# Surrogate-model predictions for materials that may not exist

When Al<sub>3</sub>N<sub>2</sub> in No. 167 is calculated with ML-r²SCAN, the DOS at the Fermi level is 0.146 per eV per atom. We ran ML-r²SCAN on Sc<sub>6</sub>Cr<sub>5</sub>As in No. 71 and found that its DOS at the Fermi level is 0.589 per eV per atom. When Ni<sub>2</sub>CrHf<sub>6</sub>Ge<sub>2</sub>AsS<sub>3</sub> in No. 160 is calculated with ML-r²SCAN, the DOS at the Fermi level is 0.313 per eV per atom. When PdCuS<sub>2</sub> in No. 155 is calculated with ML-r²SCAN, the DOS at the Fermi level is 0.457 per eV per atom. When CoSc<sub>6</sub>Ge in No. 155 is calculated with ML-r²SCAN, the DOS at the Fermi level is 0.79 per eV per atom. When ZnBeZr<sub>2</sub> in No. 123 is calculated with ML-r²SCAN, the DOS at the Fermi level is 0.386 per eV per atom. When Cu<sub>4</sub>Ti<sub>3</sub>Si<sub>4</sub> in No. 71 is calculated with ML-r²SCAN, the DOS at the Fermi level is 0.477 per eV per atom. When Pd<sub>7</sub>YSb<sub>2</sub> in No. 139 is calculated with ML-r²SCAN, the DOS at the Fermi level is 0.305 per eV per atom. We ran ML-r²SCAN on Pt8InAl2 in C2/m and found that its DOS at the Fermi level is 0.547 per eV per atom. When Ni<sub>7</sub>Ca<sub>2</sub>SiP<sub>3</sub> in No. 119 is calculated with ML-r²SCAN, the DOS at the Fermi level is 0.523 per eV per atom. When Sc2AlZn9Au5 in P2 is calculated with ML-r²SCAN, the DOS at the Fermi level is 0.314 per eV per atom. We ran ML-r²SCAN on CoBa5Fe4 in P4/mmm and found that its DOS at the Fermi level is 0.80 per eV per atom. When Fe5ScZn4 in P4/mmm is calculated with ML-r²SCAN, the DOS at the Fermi level is 0.540 per eV per atom. When Y4FeAs2Ir4Pt in Cm is calculated with ML-r²SCAN, the DOS at the Fermi level is 0.348 per eV per atom. When ScCu<sub>8</sub>Si<sub>2</sub>Ni<sub>5</sub>Au<sub>6</sub> in No. 17 is calculated with ML-r²SCAN, the DOS at the Fermi level is 0.388 per eV per atom. When PdGeTe<sub>4</sub> in No. 12 is calculated with ML-r²SCAN+rVV10, the DOS at the Fermi level is 0.431 per eV per atom. We ran ML-r²SCAN on NiCuIn6 in C2/m and found that its DOS at the Fermi level is 0.398 per eV per atom. We ran ML-r²SCAN on AuMgZr in No. 194 and found that its DOS at the Fermi level is 0.558 per eV per atom. We ran ML-r²SCAN on AuIrCr<sub>2</sub> in No. 25 and found that its DOS at the Fermi level is 0.537 per eV per atom. When Au<sub>12</sub>In<sub>2</sub>Zn<sub>21</sub>Ca<sub>8</sub> in No. 107 is calculated with ML-r²SCAN, the DOS at the Fermi level is 0.379 per eV per atom. We ran ML-r²SCAN on Pd<sub>4</sub>AuTi<sub>5</sub> in No. 25 and found that its DOS at the Fermi level is 0.78 per eV per atom. When Ca2Pd4Ge3Bi in P-4m2 is calculated with ML-r²SCAN, the DOS at the Fermi level is 0.443 per eV per atom. When GaCu<sub>4</sub>Sc<sub>5</sub> in No. 123 is calculated with ML-r²SCAN, the DOS at the Fermi level is 0.629 per eV per atom. We ran ML-r²SCAN on Zn<sub>2</sub>AgSc<sub>3</sub> in No. 164 and found that its DOS at the Fermi level is 0.74 per eV per atom. We ran ML-r²SCAN on In<sub>2</sub>Mn<sub>2</sub>Pd<sub>2</sub>ZrHf in No. 115 and found that its DOS at the Fermi level is 0.553 per eV per atom. We ran ML-r²SCAN+rVV10 on Li3PaU2Se6 in C2/m and found that its DOS at the Fermi level is 0.325 per eV per atom. We ran ML-r²SCAN on Ga<sub>2</sub>In<sub>11</sub>Al<sub>6</sub>Ca<sub>4</sub>Si<sub>9</sub> in No. 63 and found that its DOS at the Fermi level is 0.250 per eV per atom. We ran ML-r²SCAN on Zr<sub>8</sub>Te<sub>3</sub>AsS<sub>4</sub> in No. 2 and found that its DOS at the Fermi level is 0.402 per eV per atom. When Ti<sub>2</sub>Co<sub>4</sub>Cu<sub>3</sub>Se<sub>12</sub> in No. 15 is calculated with ML-r²SCAN, the DOS at the Fermi level is 0.390 per eV per atom. When Ti<sub>7</sub>ZrN<sub>8</sub> in No. 13 is calculated with ML-r²SCAN, the DOS at the Fermi level is 0.417 per eV per atom. We ran ML-r²SCAN+U on Cu9V16O48 in Fmmm and found that its DOS at the Fermi level is 0.120 per eV per atom. When Fe<sub>3</sub>Zn<sub>9</sub>Ti<sub>2</sub>Sb<sub>4</sub> in No. 156 is calculated with ML-r²SCAN, the DOS at the Fermi level is 0.291 per eV per atom.